# Estimates from a network trained on simulations for real and hypothetical materials (not simulated directly)

ML-r2SCAN run on Mg5 Mn2 Nb1 (P4/mmm) finished: magnetic energy difference ΔE = E_other − E_FM (lowest-energy other order) = -11 meV per magnetic atom